Estimated by a model fitted to DFT

lanthanum monosulfide (100) [Fm-3m]/TbHg (110) [Pm-3m] stack | estimated r2SCAN+rVV10 | work of separation: 1.4 J/m^2
potassium (110) on top of cubic perovskite-structured SrVO3 (110) | estimated r2SCAN+rVV10 (remark: this method has passed no lab check, and failed one on pairs that react) | work of separation: 0.8 J/m^2
C2/m NbTe2(10-1) on P3121 Te(10-10) | estimated r2SCAN+rVV10 (remark: this method failed a lab check: work of separation) | work of separation: 0.2 J/m^2
Pm-3n V3Ge(110) on I4/mcm Mo5Si3(100) | estimated r2SCAN+rVV10 | work of separation: 5.4 J/m^2
sodium (110) on top of Sn-terminated orthorhombic perovskite-structured strontium stannate (010) | estimated r2SCAN+rVV10 (remark: this method failed a lab check: a work of adhesion's change between two substrates) | work of separation: 1.8 J/m^2
strontium titanate (110) [Pm-3m]/germanium selenide (100) [Pnma] stack | estimated r2SCAN+rVV10 | work of separation: 0.4 J/m^2
C2/m BaBiO3(10-1) on F-43m TiPtGe(110) | estimated r2SCAN+rVV10 | work of separation: 3.5 J/m^2
dimolybdenum boride (101) [I4/mcm]/TiW (100) [Fd-3m] [bcc (100)] stack | estimated r2SCAN+rVV10 | work of separation: 5.3 J/m^2
P63/mmc Pm(0001) on P-6m2 GaSe(0001) | estimated r2SCAN+rVV10 (remark: this method failed a lab check: work of separation) | work of separation: 1.6 J/m^2
Im-3m V(110) on Fm-3m Mg2Si(110) | estimated r2SCAN+rVV10 (remark: this method failed a lab check: work of separation) | work of separation: 2.7 J/m^2
Pnma Ni2Si(001) on C2/m TaSb2(20-1) | estimated r2SCAN+rVV10 | work of separation: 2.2 J/m^2
silver (110) [Fm-3m]/barium ditelluride (112) [I4/mcm] stack | estimated r2SCAN+rVV10 (remark: this method failed a lab check: work of separation) | work of separation: 1 J/m^2